Surrogate-model predictions

The first-neighbour pair formed by substitutional N on the O site and the O_i defect in alpha-quartz SiO2 was studied in estimated HSE06, where its binding energy (positive if they attract) (N_O(+1) + O_i(0) → N_O–O_i(+1)) equals 2.53 eV.

A complex of Mg occupying one Zr site and substitutional P on the Hf site at nearest-neighbour separation in HfZrO4 [Pc] (an ordered alloy) was studied in estimated HSE06 (remark: shallow levels aren't counted), where its -1/-3 ionization level above the VBM equals 4.55 eV.

Ge on Y's site next to Zn on Y's site in bixbyite Y2O3 was studied in surrogate HSE06, where its binding energy (positive if they attract) (Ge_Y(-1) + Zn_Y(-1) → Ge_Y–Zn_Y(-2)) equals 0.18 eV.

The first-neighbour pair formed by the Hf-on-Si substitution and the F-on-C substitution in 4H-SiC was studied in ML-HSE06, where its binding energy of the complex formed via F_C(+3) + Hf_Si(0) → F_C–Hf_Si(+3) equals 0.86 eV.

Within surrogate HSE06, an empty Ge lattice site with one Cl atom in an interstitial position as its nearest neighbour in alpha-quartz GeO2 (remark: shallow levels aren't counted) is found to have a ε(0/-1) measured down from the conduction band edge of 2.18 eV.

An Al_C substitution next to Bi at a C site in C [Fd-3m] was studied in ML-predicted HSE06 (remark: shallow levels aren't counted), where its thermodynamic charge transition level (+1/0) from the valence band equals 1.65 eV.

Within ML-estimated HSE06, a single Si atom replacing Ga adjacent to W on the Ga sublattice in β-Ga2O3 [C2/m] is found to have a complex binding energy for total charge +3 of -0.6 eV.

Within estimated HSE06, the C_O-Cu_Zn pair in wurtzite ZnO (remark: shallow levels aren't counted) is found to have a thermodynamic charge transition level (0/-1) from the valence band of 1.94 eV.

Substitutional Au on the Ge site and the Bi_Ge substitutional defect on neighbouring sites in germanium was studied in estimated HSE06, where its complex binding energy for total charge -2 equals 0.87 eV.

A complex of Be at a Hf site and N at an O site in monoclinic HfO2 was studied in ML-HSE06, where its pair binding energy at total charge +2 equals 4.38 eV.

The K_i-Na_i complex in zircon, ZrSiO4 was studied in surrogate HSE06, where its neutral-state association energy equals 1.64 eV.

Li at an interstitial site and a vacancy on the Sn sublattice on neighbouring sites in rutile SnO2 [P42/mnm] was studied in surrogate HSE06 (remark: shallow levels aren't counted), where its ε(0/-2) referenced to the valence band edge equals 1.68 eV.

A nearest-neighbor pair of interstitial N and a F_i interstitial in wurtzite GaN was studied in ML-HSE06 (remark: shallow levels aren't counted), where its energy of the +1/0 transition below the conduction band bottom equals 2.08 eV.

The nearest-neighbour configuration of Be at a site normally held by Al and the Be-on-Al substitution in α-Al2O3 [R-3c] was studied in surrogate HSE06 (remark: shallow levels aren't counted), where its energy of the -1/-2 transition above the valence band top equals 2.05 eV.

Within ML-HSE06, Nb on Mg's site next to interstitial N in rock-salt MgO is found to have a binding energy with pair and constituents neutral of 3.53 eV.

The nearest-neighbour configuration of a vacant O site and Zr on the Hf sublattice in hafnon, HfSiO4 was studied in estimated HSE06, where its energy gain upon Zr_Hf(-1) + v_O(-3) → Zr_Hf–v_O(-4) equals -0.19 eV.

The Mg-on-Ga substitution and Sn at a site normally held by Ga side by side in InGaZnO4 [P2/m] (an ordered alloy) was studied in estimated HSE06 (remark: shallow levels aren't counted), where its transition level above valence band (+1/0) equals 0.07 eV.

Within surrogate HSE06, a nearest-neighbor pair of a vacancy on the O site and S in place of one O atom in monoclinic ZrO2 is found to have a fixed-charge binding energy (q = +6) of -0.65 eV.

Ruthenium at a silicon site beside phosphorus on the germanium site in zinc-blende SiGe [F-43m] (an ordered alloy) was studied in ML-HSE06, where its binding energy (positive if they attract) (P_Ge(+1) + Ru_Si(-1) + e⁻ → P_Ge–Ru_Si(-1)) equals 0.87 eV.

Within surrogate HSE06, an extra, interstitial beryllium atom next to a nitrogen atom at an interstitial site in alpha-SnO [P4/nmm] is found to have a binding energy of the pair in charge state +1 of 1.51 eV.

Within ML-predicted HSE06, S on O's site next to a vacancy of In in bixbyite In2O3 is found to have a binding energy (attraction positive) for S_O(+4) + v_In(+1) → S_O–v_In(+5) of 6.71 eV.

Substitutional As on the Ga sublattice beside Al in place of one Ga atom in zinc-blende GaP [F-43m] was studied in ML-estimated HSE06 (remark: shallow levels aren't counted), where its transition level above valence band (+1/0) equals 1.15 eV.

Within surrogate HSE06, the Ba_Be-Re_Be pair in wurtzite BeO is found to have a fixed-charge binding energy (q = +1) of 0.32 eV.

Within estimated HSE06, Hf in place of one Si atom next to a V_O vacancy in Si2N2O [Cmc21] is found to have an association energy for Hf_Si(-1) + v_O(-1) → Hf_Si–v_O(-2) of 1.73 eV.

Diffusing Ag interstitials in charge state +2 in Sc2O3 [Ia-3] (bixbyite) was studied in surrogate r2SCAN, where its migration barrier equals 1.53 eV.

Within ML-predicted HSE06, one Co atom in an interstitial position and the O interstitial side by side in c-Si is found to have a binding energy (positive if they attract) (Fermi level at mid-gap) of 0.41 eV.

Within ML-predicted HSE06, the 1NN complex of Li occupying one Al site with interstitial Fe in rhombohedral LaAlO3 (remark: shallow levels aren't counted) is found to have a thermodynamic -1/-2 level above the valence band of 4.49 eV.

Within surrogate HSE06, Mg substituting for Al beside Cl substituting for N in wurtzite AlN (remark: shallow levels aren't counted) is found to have a +1/0 ionization level above the VBM of 5.26 eV.

The Ga_Ca-Sn_Ca pair in cubic CaF2 was studied in estimated HSE06, where its binding energy (attraction positive) for Ga_Ca(-1) + Sn_Ca(-2) → Ga_Ca–Sn_Ca(-3) equals 0.38 eV.

Within ML-HSE06, the Mn_Si-C_i complex in β-Si3N4 is found to have a complex binding energy for total charge -2 of 1.25 eV.

Within surrogate HSE06, P occupying one In site with a single Ti atom replacing In as its nearest neighbour in cubic InP [F-43m] is found to have a binding energy for P_In(0) + Ti_In(0) → P_In–Ti_In(0) of 0.31 eV.

Substitutional Ti on the Ce site in the first coordination shell of substitutional Mg on the Ce site in ceria (CeO2) [Fm-3m] was studied in surrogate HSE06 (remark: shallow levels aren't counted), where its thermodynamic charge transition level (+1/0) from the valence band equals 0.78 eV.